Estimated by a model fitted to DFT

Calculations on substitutional La on the Ti site and one Mn atom in place of a host Ti atom side by side in anatase TiO2 with ML-estimated HSE06 yield a binding energy (Fermi level at mid-gap) of 0.06 eV.
With surrogate HSE06, we obtain for As on O's site next to Y on Zr's site in HfZrO4 (space group Pc) (an ordered alloy) a complex binding energy for total charge +6 of 1.41 eV.
With surrogate HSE06 hybrid DFT, we obtain for Ga on Si's site next to interstitial vanadium (V, which isn't a vacancy) in diamond cubic Si (space group Fd-3m) an E<sub>bind</sub> for Ga<sub>Si</sub><sup>-1</sup> + vanadium<sub>i</sub><sup>+2</sup> -> (Ga<sub>Si</sub>–vanadium<sub>i</sub>)<sup>+1</sup> (> 0 is attractive) of 1.1 eV.
With ML-predicted r2SCAN, we obtain for the -2 state of Se_int in BN (zinc-blende) a migration barrier of 3.14 eV.
Calculations on the nearest-neighbour pair of K on the Sn sublattice and one Ta atom in place of a host Sn atom in α-SnO (space group P4/nmm) with ML-HSE06 yield a binding energy for K_Sn(-1) + Ta_Sn(+1) → K_Sn–Ta_Sn(0) of 0.29 eV.
With surrogate HSE06, we obtain for I on O's site next to a vacancy of Mg in rock-salt MgO a pair binding energy for a Fermi level at the conduction band's bottom of 2.12 eV.
With surrogate HSE06, we obtain for a Cu atom at an interstitial site beside W on the Al site in α-Al2O3 a fixed-charge binding energy for W_Al(-1) + Cu_i(-1) → W_Al–Cu_i(-2) of 2.04 eV.
With estimated r2SCAN, we obtain for In_int^+3 in CdTe (space group F-43m) (zinc-blende) an energy barrier for diffusion (excluding formation) of 0.99 eV.
Calculations on mobile interstitial Na, q = +1 in ZrO2 (space group P21/c) (monoclinic) with ML-predicted r2SCAN yield an energy barrier for diffusion (excluding formation) of 2.34 eV.
Calculations on a La-for-C substitution neighboring a vanadium-for-Si substitution in 4H-silicon carbide with estimated HSE06 (remark: shallow levels aren't counted) yield a transition level above valence band (+3/+2) of 0.31 eV.
With estimated HSE06, we obtain for a Na_Al substitution beside boron in place of one aluminum atom in wurtzite AlN (remark: shallow levels aren't counted) a ε(0/-1) − E_V of 1.25 eV.
Calculations on a complex of phosphorus in place of one nitrogen atom and tungsten at a gallium site in wurtzite GaN with ML-predicted HSE06 (remark: shallow levels aren't counted) yield a (+3/+2) level measured from the valence band maximum of 1.16 eV.